FrSSnN (Pnma)
functional: ML-r²SCAN and r²SCAN+rVV10
ε$_{s}$: 9

Cl8 Ga3 K1 (C2/m, no. 12)
functional: ML-r²SCAN and r²SCAN+rVV10
ε$_{s}$: 7

Ga3 Hg1 Na2 Se4 Si1 Te4 (P1, no. 1)
functional: ML-r²SCANh
ε$_{s}$: 11

Ni1 O6 Rh2 Ti1 (R3, no. 146)
functional: ML-r²SCAN+U and HSE06
ε$_{s}$: 16

Ba3 Bi1 N1 (P$\bar{1}$, no. 2)
functional: ML-r²SCAN
ε$_{s}$: 30

Na5Mn2AlF12 (P21/c)
functional: ML-r²SCAN+U, with HSE06's ε∞
ε$_{s}$: 9

La2 O13 Si4 Sr2 (C2/c, no. 15)
functional: ML-r²SCAN and HSE06
ε$_{s}$: 11

Cs2 O5 Pu1 Rb1 (Immm, no. 71)
functional: ML-r²SCAN+U and HSE06
ε$_{s}$: 11

Al1 O4 Ru1 (P2$_{1}$/c, no. 14)
functional: ML-r²SCAN and PBEsol+U
ε$_{s}$: 29

Ba2GaHP4O14 (P-1)
functional: ML-r²SCAN
ε$_{s}$: 8

ZrSe3 (P21/m)
functional: ML-r²SCAN
ε$_{s}$: 13

Ce1 K1 S4 Si1 (P2$_{1}$, no. 4)
functional: ML-r²SCAN+rVV10 and HSE06
ε$_{s}$: 10